ML estimates for materials that may not exist (not calculations)

Q: What does ML-DFT-r2SCAN give for Sr3Ca4Mg3Cu4Sn6Pd3 in I-4m2?
A: The absorptive part of the interband relative permittivity at 0.5 eV is 46.

Task: estimate the ML-DFT-r2SCAN result for CuBa4RbO4F2 in P-1.
Answer: electronic dipole polarizability 27.0 Å³ per formula unit